Machine-learning estimates for real and hypothetical materials:

ML-r2SCAN+U shifted to the HSE06 gap run on TlVFeF10 (space group #15) finished: long-wavelength index of refraction = 1.70
ML-r2SCAN+rVV10 shifted to the HSE06 gap run on PrScS3 (space group #62) finished: long-wavelength index of refraction = 2.64